Approximate values from a learned model for real and hypothetical materials (not calculations).

Formula	Symmetry	Functional	E(next same-spin CB) − E(lowest CB) [eV]
H$_2$NpO$_4$	Pnma, no. 62	ML-r2SCAN	0.01
brannerite PuTi$_2$O$_6$	-	ML-r2SCAN	0.08